Estimates for ideal, clean interfaces

cubic V3Si (110) on top of cubic TaIr3 (100) was studied in ML-r2SCAN+rVV10, where its ideal work of separation equals 5.8 J/m^2. X2 oxyorthosilicate-structured Y2SiO5 (001) covered by Al (111) was studied in ML-r2SCAN+rVV10 (remark: this method failed a lab check: a work of adhesion's change between two substrates), where its ideal work of separation equals 1 J/m^2. Within ML-r2SCAN+rVV10, tetragonal SrCu2O2 (100) on top of tetragonal BaO2 (110) is found to have an ideal work of separation of 0.8 J/m^2. Within ML-r2SCAN+rVV10, hexagonal close-packed Os (0001) on top of orthorhombic CuSbS2 (001) (remark: this method failed a lab check: work of separation) is found to have an ideal work of separation of 2.2 J/m^2.